crystal	space group	method	result
ZnGa₂Te₄ (001) covered by NaBr (100)	-	ML-r2SCAN+rVV10 with HSE06 band edges	valence-band offset (film minus the substrate) -2.8 eV
AuPO4	C2/c	ML-DFT (r2SCAN)	lattice contribution to the thermal conductivity at room temperature (directional average, single isotope per element, r2SCAN + BTE) 11 W m-1 K-1